Within ML-r2SCAN+rVV10, a film of BaO(100) on Bi2O3(10-1) (remark: this method failed a lab check) is found to have an ideal work of separation (W_sep) of 0.65 J m-2.
a film of Nb6C5(110) on CaCd2P2(10-11) was studied in ML-r2SCAN+rVV10 (remark: this method failed a lab check), where its ideal work of separation (W_sep) equals 1.98 J m-2.